These calculated values have been blurred a little, so none is exact

Q: What does approximate hybrid DFT (HSE06) give for the Hᵢ-Si_C complex in 4H-SiC [P6₃mc]?
A: The E_b (> 0 is attractive) for neutral defects is 0.99 eV.

Task: estimate the approximate hybrid DFT (HSE06) result for the Ca_Hf-C_O complex in baddeleyite-type HfO₂ (remark: the host may rearrange around C_O–Ca_Hf(+4); the host may rearrange around C_O(+6); C_O(+6) may not be converged).
Answer: E_b (> 0 is attractive) for C_O⁶⁺ + Ca_Hf²⁻ → (C_O–Ca_Hf)⁴⁺ 3.2 eV